# Learned estimates of DFT results (not simulated directly)

With ML-r²SCAN+rVV10, we obtain for amorphous SiO2-ZnO-In2O3-Ga2O3 (30.1 mol% ZnO, 12.7 mol% In2O3 and 7.8 mol% Ga2O3, balance SiO2) (remark: a learned potential made the glass) a density (d) of 4.31 g/cm³.

Calculations on amorphous As27Ba22Se51 with ML-r²SCAN+rVV10 (remark: a learned potential made the glass) yield a density (d) of 4.84 g/cm³.